Estimates, from a fitted model

Table. ML-estimated Debye temperature [K].
Ti3GeSi2 = 590
Ti3Mn7 = 460
Mn15Ti2Se15 = 240
LaBSeSO = 210
CaIn3Fe = 240
SnB2Mo5 = 430
Ca2GdBiO6 [P21/c] = 410
BeSnAs = 290
Cu2Ag2SnS4 [Ibam] = 220
Zr5SiSb3 = 330
AsIr5Au = 250
Sc2Al18Cd3 [Fd-3m] = 400
N0.9Mo0.1Si2 = 690
Na0.53Ca0.47Cu3Ru4O12 = 530
Sn2Pd0.6Ni0.4 = 210
Mn3TlInS8 = 250
Mg3S1.99Se0.01 = 450
TiFe0.1Co0.9 [Pm-3m] = 410
Rb2As7 = 150
ScAsPd = 320
MnTaTiSc = 290
Y2(MnAu)5 = 240
Ni0.22Pt0.78 = 280
HoPdC = 290
Li6Rh5Sn9 = 280
Ca0.8Mg0.2Co1.29Ni0.58As2 = 290
Li2Be2C3O9 = 580
ZnHfNi2 = 290
Eu3Pd4Si4 = 240
ScGe3Pt [No. 107] = 280
Al2Cu3Si3O12 = 690
Ir1.08B0.96Si0.04 = 330